Estimates for ideal, clean interfaces

Pm-3m TmTl(110) on P-3m1 CaCd2As2(0001) was studied in estimated r²SCAN+rVV10 (remark: this method failed a lab check: work of separation), where its separation work equals 1.36 J/m2.